These notes report only estimates from a machine-learned model of what the named methods would give, not calculations or measurements. Some random noise has been added.

ML-estimated r2SCAN predicts the segregation energy (negative when the best interface site is more stable than a site inside the semiconductor) for a substitutional Se atom at the interface that Ge (001) forms with RhSi (FeSi type) (remark: an idealized interface) to be about -1.79 eV.
In the ML-estimated r2SCAN description of interstitial H at the plane of contact between Er and Si (111) (remark: an idealized interface), the segregation energy (negative when the best interface site is more stable than a site inside the semiconductor) is -2.54 eV.
For Co at an interstitial site bound to a vacant site bordered by two Al in substitutional positions in diamond cubic Si (Fd-3m) (remark: all defects neutral), the interstitial trapping energy expected from ML-estimated HSE06 is 2.4 eV.
In the ML-estimated HSE06 description of a defect pair of zirconium at an interstitial site and substitutional boron in Si (elemental silicon), the binding energy (positive if they attract) (between neutral defects) is 2.0 eV.
Note on the defect in diamond cubic Si made by adding the Mn interstitial to the TeV cluster (remark: all defects neutral): interstitial-to-cluster binding energy with ML-estimated HSE06 is about 2.9 eV.
